1. ZnSe(110)/MgMoO4(010) stack: ML-r²SCAN+rVV10 with HSE06 band edges band offset VBM(ZnSe) − VBM(MgMoO4) 2.56 eV
2. Na2S3 [C2/c]: ML-r²SCAN formation enthalpy -0.81 eV per atom
3. Au4Ba2Cu2GaSn5Ti2 [C2/m]: ML-r²SCAN intraband plasma frequency 2.49 eV
4. AlPO4(10−12) covered by Ru(0001): ML-r²SCAN+rVV10 (remark: this method failed a lab check) work of separation 1.01 J m⁻²
5. Sr2AgZn5 [Cmcm]: ML-r²SCAN formation enthalpy -0.22 eV per atom
6. AmCuOTe [P4/nmm]: ML-HSE estimated bandgap energy 0.13 eV
7. a-TeO2-ZnO-ZrO2 (24 mol% ZnO and 15 mol% ZrO2, balance TeO2): ML-r²SCAN with HSE06's shift (remark: a learned potential made the glass; this method failed a lab check) estimated Tauc optical gap 3.77 eV
8. (010) ordered Sn0.25Ge0.75Te surface [Pmn2_1], from the bulk band edges: ML-HSE ionization potential (IP) 4.35 eV
9. (10-11) CoO3Tl surface [R-3], from the bulk band edges: ML-r²SCAN+U ionization potential (IP) 6.56 eV
10. GaIn3La12Sr4Zn8 [C2/m]: ML-r²SCAN intraband plasma frequency 1.50 eV
11. RbKP3 [Fmmm]: ML-r²SCAN+rVV10 estimated bandgap energy 0.81 eV
12. C4H12AuN [P4/nmm]: ML-r²SCAN+rVV10 formation enthalpy -0.10 eV per atom
13. MgCr4S8 [R-3m], (0001) surface: ML-rev-vdW-DF2 electron work function 4.98 eV
14. 1L-arsenene contacted by Pd(111): ML-r²SCAN+rVV10 unrelaxed work of adhesion 2.00 J m⁻²
15. O2SeTe [P6_322], N replacing O (N(O)), at the chemical potential limit most favorable to the defect: ML-r²SCAN+rVV10 with HSE06 band edges (remark: further charges may be stable) defect formation enthalpy with the Fermi energy at midgap 2.83 eV
16. LiGdTi2O6 [Cm]: ML-GGA-PBEsol static dielectric constant 38.1